# Estimates from a network trained on simulations for possibly hypothetical materials (not simulated directly)

formula & symmetry & system & method & result \\
\hline
tetragonal Y2MoO5 & P4/m & - & ML-hybrid DFT (HSE06) & estimated band gap 1.42 eV \\
orthorhombic Ag2MgSiS4 & Pmn21 & Ag_Mg + Mg_Ag antisite pair, charge: 0 & ML-DFT (r2SCAN) & energy to exchange two nearby atoms 0.29 eV \\